# Values estimated by a neural network for real and hypothetical materials (not calculations)

tetragonal AuCeAsO [P4/nmm] was studied in ML-r2SCAN meta-GGA, where its ε″ (interband, 3 eV) equals 12.

Cu6SiSb2 [P-62m] was studied in ML-r2SCAN meta-GGA, where its ε″ (interband, 3 eV) equals 14.

Within ML-r2SCAN meta-GGA, monoclinic Ga4Zn2Ca3 [C2/m] is found to have an ε″ (interband, 3 eV) of 11.

CaTiMgSi2 [I-4m2] was studied in ML-r2SCAN meta-GGA, where its ε″ (interband, 3 eV) equals 13.

Within ML-r2SCAN meta-GGA, tetragonal AgCuIn2N [P4/mmm] is found to have an ε″ (interband, 3 eV) of 13.

orthorhombic Sn3Ni7B2 [Cmmm] was studied in ML-r2SCAN meta-GGA, where its ε″ (interband, 3 eV) equals 11.

tetragonal Ga4CoNi3La2 [P-4m2] was studied in ML-r2SCAN meta-GGA, where its ε″ (interband, 3 eV) equals 9.

Au2Ge [P-62m] was studied in ML-r2SCAN meta-GGA, where its ε″ (interband, 3 eV) equals 13.

MgV2Sc9 [P4/mmm] was studied in ML-r2SCAN meta-GGA, where its ε″ (interband, 3 eV) equals 12.

Within ML-r2SCAN meta-GGA, rhombohedral Au4HfSc3 [R-3m] is found to have an ε″ (interband, 3 eV) of 7.5.

cubic Pt4YSr [F-43m] was studied in ML-r2SCAN meta-GGA, where its ε″ (interband, 3 eV) equals 13.

PdAg2Au6 [C2/m] was studied in ML-r2SCAN meta-GGA, where its ε″ (interband, 3 eV) equals 7.7.

orthorhombic Bi6La11As5 [P21212] was studied in ML-r²SCAN+rVV10, where its ε″ (interband, 3 eV) equals 12.

Within ML-r2SCAN meta-GGA, tetragonal MnTeAsIr [I-42d] is found to have an ε″ (interband, 3 eV) of 14.

Within ML-r2SCAN meta-GGA, hexagonal Ir4Zn6Sr [P-6m2] is found to have an ε″ (interband, 3 eV) of 13.

tetragonal Y3RhSr [P4/nmm] was studied in ML-r2SCAN meta-GGA, where its ε″ (interband, 3 eV) equals 7.6.